We used a machine-learned model to estimate what the named method would give for every value below; these are not calculations or measurements. Some random noise has been added.

The ML-estimated r2SCAN work of separation for the interface between Ag(001) and tetragonal zirconia-type ZrO2(101) containing 4.4e14 B atoms per square centimetre (remark: not checked against measurements) is 0.92 J/m2.
We consider In(101) deposited over C at an areal density of 7.5 nm^-2 on ZrC(110) (rock salt structure) (remark: not checked against measurements), for which the ML-estimated r2SCAN relaxed work of separation (impurity left on the energetically preferred surface) is 0.1 J/m².
In this work, the neutral-state binding energy for an interstitial C atom next to the In_Ge substitutional defect in SiGe, ordered as zinc blende (the real alloy is random) at the ML-estimated HSE06 level is 1.16 eV.
ML-estimated HSE06 predicts the pair binding strength (energy by which the neutral pair lies below its separate neutral constituents) for an interstitial Al atom and Co at a site normally held by Al on neighbouring sites in zinc-blende AlAs to be 1.61 eV.
According to ML-estimated HSE06, the defect-pair binding energy (all species neutral, positive for attraction) for silicon with W on a host lattice site sitting right next to the Ag interstitial equals 3.10 eV.
The value we adopt for the ML-estimated HSE06 neutral binding energy (referenced to the two isolated neutral defects, positive if pairing is favoured) of a single Mo interstitial directly beside substitutional Mo in silicon is 2.0 eV.
The entry for Ni(001) on ZrO2(-111) (baddeleyite structure) with an amount of C equivalent to 0.25 ML where the two meet (remark: not checked against measurements) records the ML-estimated r2SCAN relaxed film-substrate work of separation as 0.59 J/m2.
According to ML-estimated r2SCAN, the segregation energy (final minus initial energy as the dopant leaves the semiconductor interior for the best interface site) for As on a host lattice site at the interface of Si(110) with an overlayer of Pt (remark: an idealized interface) equals -1.55 eV.
We consider an interstitial H atom at the interface of HfSi2 (C49) on Ge(001) (remark: an idealized interface), for which the ML-estimated r2SCAN dopant segregation energy (positive if the dopant prefers the semiconductor interior to every interface site) is -1.6 eV.
The value we adopt for the ML-estimated r2SCAN+rVV10 relaxed interfacial work of separation of Fe(110) on Co2Si-type Ni2Si(210) with 6.4 Cr atoms per square nanometre where the two meet (remark: this method has passed no lab check, and failed one on pairs that react) is 4.0 J/m².
